Rough figures, taken from calculations and perturbed at random.

The short answer is that the approximate HSE06 hybrid DFT binding energy (positive if they attract) (between neutral defects) for the C-Mg pair (C(As)–Mg(Ga)) in gallium(III) arsenide (GaAs) is -0.11 eV.
In the case of Zn migration by the interstitial mechanism in BN (P63/mmc, hexagonal, charge 0), the migration barrier (within the (0 0 1) plane) from approximate r2SCAN meta-GGA is 0.1 eV.
The approximate r2SCAN meta-GGA prediction for the migration barrier (within the (0 0 1) plane) of migration of the Ca interstitial in molybdenum(IV) sulfide (MoS₂) (P6₃/mmc, bulk 2H, q=+2) (remark: r2SCAN's barrier changed by -0.28 eV from the smaller supercell to the larger, so it may not be converged in the cell's size) is 1.38 eV.
Our approximate r2SCAN (Ansatz, on VASP's structure) estimate of the segregation energy from the bulk for substitutional P on Si site 2 (2 Ge and 2 Si neighbors) in layer 2 of the a-Ti₀.₅₀(Si,Ge)0.50/Si₀.₅Ge₀.₅ interface (sample 12) is about -0.39 eV.
For the unrelaxed work of separation of the crystalline HfC–amorphous Al₂O₃ interface, with 2 interfacial O atoms per nm² (remark: a learned potential made the glass), approximate r2SCAN meta-GGA yields about 2.69 J/m².
The predicted electron barrier for TiAl2 on AlGaSb2(110) (remark: this method failed its lab check), using approximate r2SCAN with HSE06 band edges, is 0.50 eV.
Approximate r2SCAN meta-GGA top of the highest hop in which the guest moves for migration of the Cl(S)–V(S) pair in molybdenum(IV) sulfide (MoS₂) (P6₃/mmc, bulk 2H, q=+1) (remark: In r2SCAN, at the highest saddle, a mostly empty level lies below the host's valence edge, so the defect may not quite hold this charge there): 2.6 eV.
The entry for the Y-H pair (Y(Hf)–Hᵢ) in HZO (HfZrO₄) (Pc, an ordered alloy) records the approximate HSE06 hybrid DFT binding energy (positive if they attract) (between neutral defects) as about 4.81 eV.
System: gallium incorporated in the film on the silicon site surrounded by 2 titanium and 4 silicon atoms (site 1) in sample 6 of silicon contacted with amorphous Ti₀.₅₀Si₀.₅₀; functional: approximate HSE06 (Ansatz, unrelaxed, k points: 2); segregation energy from the bulk: about -1.00 eV.
Question: For the N-N pair (N(O)–N(O)) in cubic scandium(III) oxide (Ia3̄), what is the binding energy (positive if they attract) (between neutral defects) in approximate HSE06 hybrid DFT? Answer: 2.03 eV.
Checked the approximate HSE06 hybrid DFT migration barrier (in all three dimensions) for migration of the Fe interstitial in carbon (C) (Fd3̄m, diamond-cubic, q=+1, unpaired electrons: 1) and got 1.25 eV.
The short answer is that the approximate HSE06 hybrid DFT metastable transition level below conduction band (+1/0) for Lu on Hf's site next to S on O's site in monoclinic HfO2 (P21/c) (remark: a level of Lu_Hf–S_O may be missing) is 2.4 eV.
Result for monolayer antimonene stacked on monolayer HgI₂ (remark: this method failed a lab check: barrier for holes), approximate r2SCAN+rVV10 with HSE06 band edges level, hole barrier from the lower sheet into the upper: about -1.22 eV.
Modelling migration of the Cr interstitial in silicon dioxide (SiO₂) (P3₂21, α-quartz, q=+2, unpaired electrons: 4) with approximate HSE06 hybrid DFT, one finds that the migration barrier (along [0 0 1]) is 0.09 eV.
Entry for a vacancy of C next to a vacancy of C in C (Fd-3m): approximate HSE06 hybrid DFT transition level above valence band (-1/-2) = 2.3 eV.
When Ca on Al's site next to Ti on Al's site in α-Al2O3 (R-3c) is treated with approximate HSE06 hybrid DFT, the transition level above valence band (+2/+1) is 0.22 eV.
For the S-Zr pair (S(O)–Zr(Hf)) in monoclinic hafnium dioxide (P2₁/c), the transition level below conduction band (+2/0) expected from approximate HSE06 hybrid DFT is 3.59 eV.
The value we adopt for the approximate r2SCAN+rVV10 with HSE06 band edges electron barrier from the lower sheet into the upper of monolayer ZrSeS stacked on monolayer antimonene (remark: unreliable, as it has next to no gap) is about -1.41 eV.
